Surrogate-model predictions

We ran ML-estimated HSE06 hybrid DFT on P on O's site next to Te on O's site in wurtzite ZnO in P63mc and found that its binding energy (positive if they attract) (between neutral defects) is 0.55 eV.

We ran estimated HSE06 hybrid DFT on B on Hf's site next to Te on O's site in HfO2 in Pca21 and found that its binding energy (positive if they attract) (B_Hf(-1) + Te_O(0) → B_Hf–Te_O(-1)) is 2.22 eV.

When Li incorporated on the Ga sublattice complexed with Na incorporated on the Ga sublattice (Li_Ga–Na_Ga) in monoclinic Ga2O3 is calculated with ML-predicted HSE06 hybrid DFT, the binding energy (positive if they attract) (Li_Ga(0) + Na_Ga(-1) → Li_Ga–Na_Ga(-1)) is 1.7 eV.

When In incorporated on the Si sublattice complexed with Sc incorporated on the Si sublattice (In_Si–Sc_Si) in 4H-SiC in P6_3mc is calculated with surrogate HSE06 hybrid DFT, the binding energy (positive if they attract) (In_Si(0) + Sc_Si(0) → In_Si–Sc_Si(0)) is 0.17 eV.